Crystal; Space group; Case; Method; Remark; Result
Co2 Ge1 S4; Pmn2₁; Li dopant on a Co site (Li_{Co}); ML-r2SCAN+rVV10 with HSE06 band edges; further charges may be stable; acceptor level (0/−1) above Ev 0.40 eV
tetragonal Ba₂ZnN₂(101) covered by orthorhombic LaGaO₃(100), fit 3; -; -; ML-r2SCAN+rVV10; this method failed a lab check; work per unit area to separate the interface into two free surfaces 1.00 J/m^2
Ge1 Nd1 Rh1; P4/nmm; -; ML-r2SCAN meta-GGA; -; bare plasma frequency ωpl 2.95 eV
amorphous Sb27Te35Se38; -; -; ML-r2SCAN+rVV10; a learned potential made the glass; ΔE_form -0.05 eV/atom
Cr1 In2 S11 Sn3 V1; Pm; T/K = 300; ML-r2SCAN+rVV10; -; kL (no isotope scattering) 3.5 W/m·K
Cu1 S4 Sr1 Ta1; P2₁/m; (011) facet; ML-r2SCAN+rVV10; -; ionization potential (IP) 5.58 eV
C1 O4 Si1; P2/c; T/K = 300; ML-r2SCAN+U; -; kL (no isotope scattering) 4.1 W/m·K
film of Pt₂Sn₃ on c-BN(001); -; -; ML-r2SCAN with HSE06 band edges; this method failed a lab check; Schottky barrier to the conduction band 3.27 eV
I41/a CaMoO4(001) on Cmcm TlI(010); -; -; ML-r2SCAN+rVV10; this method failed a lab check; work per unit area to separate the interface into two free surfaces 0.32 J/m^2
Hf1 La2 O5; Cmc2₁; -; ML-r2SCAN meta-GGA; without LO-TO splitting; top zone-centre optical mode 708 cm-1
amorphous Zr68Sc32 oxide; -; -; ML-r2SCAN+rVV10; a learned potential made the glass; ΔE_form -3.71 eV/atom
Cu2 Ni1 Sn1; P4/mmm; -; ML-r2SCAN meta-GGA; -; bare plasma frequency ωpl 6.73 eV
Br1 Ga1 S1 Se1 Te1 Ti1; P3̄m1; (0001) facet; ML-r2SCAN+D4; -; surface energy per unit area 0.09 J/m^2
In2 Mg4 Te7; C2; -; ML-HSE06 hybrid DFT; -; predicted Eg 2.27 eV
Fd-3m ZnAl2O4(100) on P63/mmc YCuO2(11-20); -; -; ML-r2SCAN+rVV10; this method failed a lab check; work per unit area to separate the interface into two free surfaces 2.43 J/m^2
TiNb2TaC4; P21/m; -; ML-r2SCAN meta-GGA; -; bulk modulus 308 GPa
Al1 Ce2 Pt6; P3̄m1; -; ML-r2SCAN meta-GGA; -; modulus of elasticity in shear 46.6 GPa
Ga3 Sb1 Te6; P3̄1c; (101̄2) facet; ML-r2SCAN meta-GGA; -; ionization potential (IP) 5.25 eV
K2Mn2CrS6; C2/m; -; ML-r2SCAN meta-GGA; -; ΔHf -1.12 eV/atom
Mn1 Pd3 Pt3 S4 Se4 Y1; Pm3̄n; -; ML-r2SCAN meta-GGA; without LO-TO splitting; top zone-centre optical mode 349 cm-1
PbGeO3/LaInO3 on PbHfO3(001); -; -; an ML model of a dielectric-dependent hybrid + spin-orbit coupling; this method failed a lab check; conduction band discontinuity ΔEc (positive if higher in LaInO₃) 3.19 eV
Fm-3m KBr(100) on Fm-3m CsF(100), fit 2; -; -; ML-r2SCAN+rVV10 with HSE06 band edges; -; valence band discontinuity ΔEv (positive if higher in KBr) 1.23 eV
Ge1 O3 Zn1; R3c; I dopant on an O site (I_{O}); ML-r2SCAN with HSE06 band edges; further charges may be stable; donor level (+1/0) above Ev 3.59 eV
InZrCN; P4/mmm; (210) surface; ML-r2SCAN meta-GGA; -; surface energy per unit area 0.83 J/m^2
amorphous Ca51C49 oxynitride with 18% N; -; -; ML-r2SCAN+rVV10; a learned potential made the glass; mass density (ρ) 3.21 g cm⁻³
Y3ScZn2; P4/mmm; (311) surface; ML-r2SCAN meta-GGA; -; E_vac − EF 3.27 eV
TeO₂-ZnO glass (38 mol% ZnO, balance TeO₂); -; -; ML-r2SCAN with HSE06's shift; "a learned potential made the glass; this method failed a lab check"; predicted Tauc bandgap Eg 3.72 eV
Ag(001) on B-ended ZrB2(0001) (aluminium diboride structure); -; -; ML-r2SCAN+rVV10; this method failed a lab check; reversible work per unit area to separate the interface into two free surfaces 2.92 J/m^2
Ge1 N3 Na1 Si1; P2₁; -; ML-r2SCAN+rVV10; -; CBM effective mass 0.36 m₀
Nb(110)/monolayer ZrNCl contact; -; -; ML-r2SCAN+rVV10; -; unrelaxed separation energy per unit area 0.78 J/m^2
HfSiO₄ covered by AgPt; -; -; ML-r2SCAN meta-GGA; a learned potential made the glass; unrelaxed interfacial separation energy per unit area 0.54 J/m^2
SrO/ZnO-doped SiO₂ glass (13 mol% SrO and 11 mol% ZnO); -; -; ML-r2SCAN+rVV10; a learned potential made the glass; modulus of elasticity in tension 62 GPa